# Values estimated by a neural network for known or invented materials (not first-principles results)

rhombohedral MgScAlHfO6 (R3, No. 146) | ML-HSE06, on the structure from r²SCAN+U | ε_inf 3.7